Estimates, from a fitted model

For each compound: ML-estimated heat of formation [eV/atom]; ML-estimated Debye temperature [K]
Ca5Sb4 is -1.09, 230
NaSb2 is -0.26, 175
C2O4N4Te3 is -0.11, 196
Nb0.02Ta1.98H0.94 is -0.12, 309
YAl0.9In0.1O2.982 is -3.66, 670
Cr4EuO12Sc3 is -3.13, 614
Al3Rh is -0.67, 478
Mn2.646Co0.294Ge is -0.16, 397
LiSb is -0.44, 217
Y2BaO4 is -3.68, 427
ZrFe6Si6 is -0.49, 623
Gd5P3 is -1.38, 253
Ga3NiY is -0.63, 333
BiS0.7Se0.3I is -0.39, 133
Rb2Li2AsCl7 is -1.66, 194
TbS0.13O0.87I is -2.89, 197